silicon (111) covered by yttrium dihydride, with As segregated at the interface; ML-r2SCAN with HSE06 band edges (remark: this method failed a lab check); E_F − E_v at the interface 0.89 eV
α-Ga2O3 (0001) covered by dicalcium nitride; ML-r2SCAN with HSE06 band edges (remark: this method failed a lab check); E_F − E_v at the interface 4.59 eV